Read every value below as a machine-learned estimate of what the stated method would give, not as a calculation or measurement. Some random noise has been added.

Result for Br on Si's site next to interstitial Au in zinc-blende SiGe (F-43m, an ordered alloy), ML-predicted HSE level, E_bind (energy released on pairing) for neutral defects: 2.3 eV.
The ML-predicted r²SCAN prediction for the minimum segregation energy (interface minus semiconductor interior, at the most favourable site) of B occupying one Si site sitting between the Sc2Pt film and the Si(001) surface (remark: an idealized interface) is -1.26 eV.
The predicted relaxed work of separation (impurity left on the energetically preferred surface) for C-terminated ζ-Fe2N-type W2C(110) covered first with 1.0e15 atoms/cm² of F and then with In(101) (remark: this method has passed no lab check, and failed one on pairs that react), using ML-predicted r2SCAN+rVV10, is 1.4 J/m^2.
For the In(101)/rutile-type RuO2(110) stack with a sheet density of 9.2e14 Cl atoms per cm² between the layers (remark: not checked against measurements), the relaxed separation work (lower of the values for leaving the impurity on the film or on the substrate) at the ML-predicted r²SCAN level of theory is about 1.04 J/m^2.
For a complex of a C dopant on a B site and a Sb dopant on an As site in cubic boron arsenide, the ML-predicted HSE pairing energy for neutral defects (energy released on pairing) is about 0.5 eV.
If you need the relaxed separation energy per unit area for Re-terminated rhenium diboride-type ReB2(0001) coated with Pt(001), with 2/3 ML of F at the boundary (remark: this method has passed no lab check, and failed one on pairs that react), ML-predicted r2SCAN+rVV10 gives 1.76 J/m^2.
Q: What is the ML-predicted HSE binding energy for neutral defects (energy released on pairing) for F on Ge's site next to O on Ge's site in diamond-cubic Ge (Fd-3m)? A: about 1.8 eV.
[ML-predicted HSE] The defect-pair binding energy (all species neutral, positive for attraction) for monolayer MoSe2 with the Nb adatom sitting right next to an extra Pt atom on the monolayer is 3.2 eV.
Estimated interstitial detachment energy (cost of moving the added interstitial far from the cluster, all species neutral) for an extra O atom between lattice sites added to a vacancy decorated with two Sb on adjacent substitutional sites in germanium (ML-predicted HSE): 1.7 eV.
Our ML-predicted r²SCAN estimate of the segregation energy for interstitial Cl located at the Si(111)/YPb2 boundary (remark: an idealized interface) is -5.75 eV.
The value we adopt for the ML-predicted r2SCAN+rVV10 relaxed film-substrate work of separation of the Sb(0001)/B-terminated aluminium diboride-type ZrB2(0001) boundary decorated with F impurities at 8.7e14 cm⁻² (remark: this method has passed no lab check, and failed one on pairs that react) is 0.9 J/m^2.
For reference, the ML-predicted HSE binding energy (positive if they attract) (between neutral defects) for the complex formed by a substitutional fluorine impurity at the oxygen site and a substitutional antimony impurity at the oxygen site in monoclinic HfZrO4 (Pc, ordered alloy) is 2.34 eV.
ML-predicted HSE puts the binding energy (positive if they attract) (between neutral defects) for scandium at an interstitial site complexed with a bismuth atom occupying an oxygen lattice site in alpha-quartz silicon dioxide at 3.7 eV.
What does ML-predicted r²SCAN give for the dopant segregation energy of Bi on a host lattice site at the boundary between SiGe(001) and a film of Mo (remark: an idealized interface)? -1.32 eV.
ML-predicted HSE binding energy E$_{b}$ (positive means attraction) for neutral pair from neutral constituents for $\mathrm{Mo_{i}}$-$\mathrm{Si_{P}}$ in zincblende GaP (F$\bar{4}$3m): about 2.41 eV.
The short answer is that the ML-predicted HSE binding energy (neutral defects, positive = bound) for Cu on Ge's site next to Zn on Ge's site in zinc-blende SiGe (F-43m, an ordered alloy) is 0.31 eV.
For Be on Si's site next to Ru on Ge's site in zinc-blende SiGe (F-43m, an ordered alloy), the association energy (isolated defects minus complex) for neutral pair from neutral constituents at the ML-predicted HSE level of theory is 0.5 eV.
For a nearest-neighbor Wᵢ–Bi_As pair in GaAs (gallium(III) arsenide), the complex binding energy (neutral defects, isolated defects minus complex) at the ML-predicted HSE level of theory is 0.29 eV.
